{"formula": "tetragonal GeO2(110)/ZnO(11-20) junction", "xc": "ML-r²SCAN+rVV10 with HSE06 band edges", "valence-band offset (film minus the substrate) [eV]": -1.4}
{"formula": "tetragonal CaCu2O4", "sg": "I4_1/a", "case": "F substitutional on O", "xc": "ML-hybrid DFT (HSE06)", "remark": "further charges may be stable", "E(+/0) - E_VBM [eV]": 1.2}
{"formula": "Ga10Se33Si8Te49 glass", "xc": "an ML model of a learned potential", "density [g/cm3]": 4.8}
{"formula": "tetragonal BaAg2F4", "sg": "I4_1/a", "xc": "ML-DFT (r2SCAN)", "m_h* [mₑ]": 11}